In place of calculations or measurements, all entries below give a machine-learned model's estimate of what the named method would yield. Some random noise has been added.

Here the best-site segregation energy (interface minus semiconductor interior) for Cr at an interstitial site at the interface of SiGe(100) with an overlayer of Na (remark: an idealized interface) is given by estimated DFT-r2SCAN as -1.03 eV.
Estimated best-site segregation energy for Mg substituting for Si at the interface that Si(100) forms with Eu (remark: an idealized interface) (estimated DFT-r2SCAN): -3.7 eV.
With estimated DFT-r2SCAN, the segregation energy per atom (most stable interface position minus a position inside the semiconductor) for one N atom in place of a host Ge atom at the interface of Y3Si5 (AlB2 type with ordered vacancies) on Ge(100) (remark: an idealized interface) is -2.6 eV.
Within estimated DFT-r2SCAN, the dopant segregation energy (best interface site relative to the semiconductor interior, negative if the interface is preferred) for an extra B atom between lattice sites at the interface of Ir on Ge(100) (remark: an idealized interface) comes to -3.0 eV.
The estimated DFT-r2SCAN value of the solute segregation energy (energy with the dopant at its preferred interface site less that with it in the semiconductor) for TaSn2 on SiGe(100) with C on the Si sublattice at the interface (remark: an idealized interface) is -0.52 eV.
[estimated DFT-r2SCAN] The solute segregation energy (energy with the dopant at its preferred interface site less that with it in the semiconductor) for an extra Hf atom between lattice sites where Ca meets SiGe(100) (remark: an idealized interface) is about -1.2 eV.
